According to ML-r²SCAN+rVV10, Ti3Si [Pm-3m] has a shear modulus of 63 GPa.

At the ML-r²SCAN+rVV10 level, a-Te0.48S0.32W0.2 (remark: a learned potential made the glass) shows a density of 5.8 g/cm³.

According to ML-r²SCAN+rVV10 with HSE06 band edges, I41/a SrMoO4(001) on P-43m Cu3PrSe4(100) (remark: 4f levels left out) has a valence offset (film less substrate) of -3.3 eV.

At the ML-r²SCAN level, a (001)-oriented surface of Pd12Mn3Zr [P4/mmm] shows a surface energy of 1.7 J/m2.

According to ML-r²SCAN with HSE06's shift, amorphous B81Hf11P8 oxide (remark: a learned potential made the glass; this method failed a lab check) has an estimated Tauc gap of 6.8 eV.

According to ML-r²SCAN, a (112)-oriented surface of Al4Ti2Y [I4/mmm] has a work function of 3.9 eV.

According to ML-r²SCAN+rVV10 with HSE06 band edges, the tetragonal ZrAl3(101)/tetragonal AgGaTe2(110) interface (remark: this method failed a lab check) has an electron barrier of 0.3 eV.

At the ML-r²SCAN+rVV10 level, bilayer NbTe2 (remark: this method failed a lab check) shows a work of separation of 0.45 J/m².

At the ML-r²SCAN+rVV10 with HSE06 band edges level, Os(0001) bonded to TiO2-terminated SrTiO3(001) shows an electron barrier of 0.4 eV.

At the ML-r²SCAN level, crystalline Zr3Hf on amorphous ZrO2 with 2 O/nm² between them (remark: a learned potential made the glass) shows a unrelaxed work of separation of 4.2 J/m².

According to ML-r²SCAN, a (001)-oriented surface of Pd2Co3La8 [C2/m] has an adsorption energy of O by r2SCAN of -3.0 eV.

According to ML-r²SCAN+rVV10, a (112)-oriented surface of Ba6P2ON [C2/m] has a work function of 2.3 eV.